Output of a DFT surrogate for possibly hypothetical materials (not calculations).

Within ML-r2SCAN, Nb2NF2 (P-3m1) is found to have a net magnetic moment μ of 0.000 μB/atom.